A fitted model's guesses for possibly hypothetical materials (not first-principles results):

We ran ML-r²SCAN on Hf36TaSi17C18 (space group P-6m2, hexagonal) and found that its estimated band gap is 0.0 eV.

We ran ML-r²SCAN on Ti4V2B2Mo2Rh (space group I4/mmm) and found that its estimated band gap is 0.0 eV.

We ran ML-HSE06, on the structure from r2SCAN on HfZr2Fe3O12 (space group I-4m2, tetragonal) and found that its electronic contribution to the relative permittivity at the HSE06 level is 6.6.

When Ni(111) on Li2O(111) (antifluorite structure) is calculated with ML-r2SCAN+rVV10 with HSE06 band edges, the Schottky barrier height for electrons is 5.0 eV.

We ran ML-r2SCAN+rVV10 on a film of hexagonal Pd2Ge(10-10) on cubic HfO2(110) (remark: this method failed a lab check) and found that its interface separation energy is 1.5 J/m^2.

When V2O3F3 (space group P2, monoclinic) is calculated with ML-HSE06, the estimated band gap is 2.8 eV.

We ran ML-r2SCAN+rVV10 with HSE06 band edges on Ce(001) deposited on SnO2(100) and found that its Schottky barrier height for electrons is -0.7 eV.

We ran ML-HSE06 + SOC on In0.0625Ga0.9375Sb/Al0.9375Ga0.0625Sb on Al0.75Ga0.25Sb(110) (remark: this method failed a lab check) and found that its valence-band edge of the first layer above that of the second layer is 0.4 eV.